These calculated values have been blurred a little, so none is exact

crystal, system, functional, transition level above valence band (+3/+2) [eV]
baddeleyite-type HfO2, Nb-for-Hf substitution complexed with an O monovacancy (NbHf–VO), approximate hybrid DFT (HSE06), 2.81